crystal, space group, theory, "constant-volume specific heat (Cv, 298 K) [kJ/(kg K)]"
C5Hf8N3Pt3Zr9, R-3m, ML-r2SCAN, 0.205
RaNbF7, P21/m, ML-r2SCAN, 0.421
AgH8Mg2P2, C2/m, ML-r2SCAN, 0.829
strontium rhodium antimonide (SrRhSb), F-43m, ML-r2SCAN, 0.232
ScSbS2F2, C2/c, ML-r²SCAN+U, 0.500
CsTmSiS4, P212121, ML-r²SCAN+rVV10, 0.337
MgPdAs, F-43m, ML-r2SCAN, 0.342
copper cadmium bismuth selenide (Cu2CdBi2Se5), R3m, ML-r²SCAN+rVV10, 0.230